| formula | space group | case | theory | remark | result |
|---|---|---|---|---|---|
| AuPt5S8 | F-43m | - | ML-r2SCAN | - | shear modulus μ 27 GPa |
| BiGaHf3 | Cmcm | - | ML-PBEsol | - | ρ(300 K) 46 micro-ohm cm |
| Al4Hf24V5Zr15 | Immm | - | ML-r2SCAN | - | plasma frequency ωp 1.8 eV |
| glassy SnO2-Al2O3-Ga2O3 (molar ratio 66.7:30:3.3) | - | - | ML-r2SCAN with HSE06's shift | a learned potential made the glass; this method failed a lab check | estimated Tauc band gap 3.0 eV |
| Nb2S7Sb2 | Imm2 | - | ML-G0W0 with spin-orbit coupling | - | estimated energy gap 0.8 eV |
| GeIn2Se4 | C2/m | (10-1) facet, from the bulk band edges | ML-HSE06 | - | valence band maximum below the vacuum level 5.1 eV |
| Bi7O18Ta3 | P1 | lithium at an interstitial site (Li_i) | an ML model of the study of a defect (r2SCAN, against HSE06's band edges, with one trapped carrier's self-interaction removed) | further charges may be stable | ΔHf of the defect at EF = E_VBM + Eg/2 in its most favorable growth limit 0.5 eV |
| glassy TiO2-HfO2-ZnO (molar ratio 51:39:10) | - | - | ML-r2SCAN+rVV10 | a learned potential made the glass | density ρ 6.5 g/cm3 |